Rough figures, taken from calculations and perturbed at random.

For reference, the approximate DFT-r2SCAN transition level above valence band (+2/-1) for C on P's site next to Mg on In's site in zinc-blende InP (F-43m) (remark: the host may rearrange around C_P–Mg_In(+2)) is about -0.44 eV.
Within the approximate PBE0 approximation, the transition level above valence band (+2/+1) for Cl on O's site next to a vacancy of Al in α-Al2O3 (R-3c) (remark: Cl_O–v_Al(+2) can rearrange into a lower defect; Cl_O–v_Al can rearrange into a lower defect) takes the value about 0.95 eV.
The approximate DFT-r2SCAN transition level above valence band (+2/+1) for a pair made of an arsenic substitutional on silicon and an arsenic substitutional on silicon (As(Si)–As(Si)) in zinc-blende SiGe (ordered alloy) (remark: As_Si–As_Si(+2) can rearrange into a lower defect; As_Si–As_Si can rearrange into a lower defect) is 0.34 eV.
Modelling a pair made of a scandium substitutional on hafnium and a silicon substitutional on hafnium (Sc(Hf)–Si(Hf)) in ferroelectric orthorhombic HfO2 (remark: the host may rearrange around Sc_Hf–Si_Hf(+1)) with approximate PBE0, one finds that the transition level above valence band (+1/0) is about 1.1 eV.
Property: transition level above valence band (0/-1); system: a magnesium substitutional on silicon (Mg(Si)) in β-Si3N4; approximate PBE0 value: about 0.94 eV.
The approximate DFT-HSE06 functional places the transition level above valence band (-1/-2) for N on O's site next to Sr on La's site in rhombohedral LaAlO3 (R-3c) at 1.90 eV.
If you need the transition level above valence band (0/-2) for a pair made of a nitrogen-on-oxygen antisite defect and a nitrogen-on-oxygen antisite defect (N(O)–N(O)) in orthorhombic Si2N2O (No. 36), approximate DFT-r2SCAN gives about 2.04 eV.
This section concerns a magnesium substitutional on germanium (Mg(Ge)) in hexagonal GeO2, whose transition level above valence band (-1/-2) in approximate DFT-r2SCAN is 1.75 eV.
